| Formula | Space group | Functional | Remark | Result |
|---|---|---|---|---|
| Cs2TaSI5 | Pmmn | ML-HSE | - | ε_inf 4.35 |
| Bi3NbAl2O8 | #148 | ML-r2SCAN+U | without LO-TO splitting | highest optical phonon frequency at Γ 779 cm^-1 |